Estimates for ideal, clean interfaces

Ni2Si(100) on YAg(110) by ML-predicted r2SCAN+rVV10 -> work of separation 3.35 J/m²
ZrTe2(0001) on Li2Te(111) by ML-predicted r2SCAN+rVV10 (remark: this method failed a lab check: work of separation) -> work of separation 0.32 J/m²
Fe(110) on V2C(110) (ζ-Fe2N structure) by ML-predicted r2SCAN+rVV10 (remark: this method has passed no lab check, and failed one on pairs that react) -> work of separation 4.71 J/m²
Ca(110) on MgGeP2(001) by ML-predicted r2SCAN+rVV10 (remark: this method failed a lab check: work of separation) -> work of separation 2.87 J/m²
Fm-3m HfN(100) on Cmc21 Si2N2O(110) by ML-predicted r2SCAN+rVV10 (remark: this method failed a lab check: work of separation) -> work of separation 2 J/m²
V3B2(110) on RhF3(10-14) by ML-predicted r2SCAN+rVV10 (remark: this method failed a lab check: work of separation) -> work of separation 5.45 J/m²
InGaN2(010) [wurtzite (10-10)] on KI(100) by ML-predicted r2SCAN+rVV10 -> work of separation 0.43 J/m²
P63/mcm Zr5Al3C(10-10) on Fd-3m CoCr2O4(110) by ML-predicted r2SCAN+rVV10 (remark: this method failed a lab check: work of separation) -> work of separation 3.27 J/m²
ZrS(001) on Cd(0001) by ML-predicted r2SCAN+rVV10 -> work of separation 0.59 J/m²
Ta2N(10-10) on Mo3Si(110) by ML-predicted r2SCAN+rVV10 -> work of separation 5.09 J/m²
Bi12SiO20(110) on MgTe2(110) by ML-predicted r2SCAN+rVV10 -> work of separation 0.76 J/m²
Cu2ZnSiS4(010) on BaMg2Bi2(10-11) by ML-predicted r2SCAN+rVV10 -> work of separation 0.47 J/m²
CrB4(001) on Ba3P2O8(0001) by ML-predicted r2SCAN+rVV10 (remark: this method failed a lab check: work of separation) -> work of separation 0.79 J/m²
I4/mmm TiH2(101) on Pnma HfSi(110) by ML-predicted r2SCAN+rVV10 -> work of separation 2.12 J/m²
YGe3(001) on MgAl2Se4(0001) by ML-predicted r2SCAN+rVV10 (remark: this method failed a lab check: work of separation) -> work of separation 0.41 J/m²
Nb3B4(001) on MgB4(101) by ML-predicted r2SCAN+rVV10 (remark: this method failed a lab check: work of separation) -> work of separation 3.07 J/m²